Surrogate-model predictions

surrogate HSE06 run on diamond-cubic C, interstitial oxygen diffusion, charge state 0 finished: migration barrier = 3.69 eV
estimated r2SCAN run on fcc Ir, Va_Ir-mediated Lu_Ir diffusion finished: migration barrier = 2.73 eV
ML-r2SCAN run on corundum Al₂O₃, Va_O-mediated Se_O diffusion, charge state +2 finished: migration barrier = 2.67 eV
estimated r2SCAN run on tetragonal ZrO₂, interstitial cobalt diffusion, charge state +3 finished: migration barrier = 2.63 eV
ML-estimated r2SCAN run on ZrSiO4 (I41/amd), vanadium migration by the interstitial mechanism, zircon-type, charge +5 finished: migration barrier = 0.84 eV
estimated HSE06 run on zinc-blende InP, interstitial tungsten diffusion, charge state +6 finished: migration barrier = 2.71 eV
surrogate r2SCAN run on 4H-SiC, interstitial phosphorus diffusion, charge state 0 finished: migration barrier = 1.36 eV
surrogate HSE06 run on HfO2 (Pca21), Y migration by the interstitial mechanism, polar orthorhombic, charge +3 finished: migration barrier = 2.56 eV
estimated HSE06 run on zinc-blende CdTe, interstitial antimony diffusion, charge state +5 finished: migration barrier = 1.52 eV
surrogate HSE06 run on zinc-blende ZnS, interstitial titanium diffusion, charge state +2 finished: migration barrier = 1.29 eV
ML-estimated r2SCAN run on rutile GeO₂, interstitial platinum diffusion, charge state +4 finished: migration barrier = 1.85 eV
estimated HSE06 run on zinc-blende ZnTe, interstitial carbon diffusion, charge state +2 finished: migration barrier = 0.85 eV